Formula & Symmetry & Theory & Hole mass [m₀] \\
\hline
Na$_{4}$Ga$_{3}$Ge$_{3}$O$_{12}$Br sodalite & - & ML-r²SCAN & 33 \\
ZnH$_{2}$Se$_{2}$O$_{8}$ & Amm2, no. 38 & ML-r²SCAN & 4 \\
Ca$_{2}$Zn$_{2}$CdAg$_{6}$Cl$_{16}$ & P1, no. 1 & ML-r2SCAN+rVV10 & 4 \\
C$_{16}$H$_{22}$Br$_{2}$N$_{2}$ & P1, no. 1 & ML-r2SCAN+rVV10 & 7 \\
orthorhombic Na₉Li₃U₄F₂₄ & No. 31 & ML-r2SCAN+U & 41 \\
InZnMnGaO$_{5}$ & C2, no. 5 & ML-r2SCAN+U & 4 \\
Cs8Ga3GePb4 & P21/c & ML-r²SCAN & 2.9 \\
monoclinic Zn₂ULi₁₄Se₄S₁₇ & Cm & ML-r²SCAN & 4 \\